Formula, Symmetry, Theory, Bulk modulus [GPa]
ErAuN, "Pnma, No. 62", ML-r2SCAN, 134
Ca₄AuGe₄, "Pm, No. 6", ML-r2SCAN, 54
Ba₃SrP₈Pd₈, "I4/mmm, No. 139", ML-r2SCAN, 88
BaBe₁₃, "P3̄1m, No. 162", ML-r2SCAN, 79
Al₅TiO₂N₅, "P6₃mc, No. 186", ML-r2SCAN, 207
CrMg3B4, P21/m, ML-r2SCAN, 102
PtSeS, "P3m1, No. 156", ML-r2SCAN, 38.4
Mg₁₂ZnGa₃B₈Ir₈, "P2₁/m, No. 11", ML-r2SCAN, 127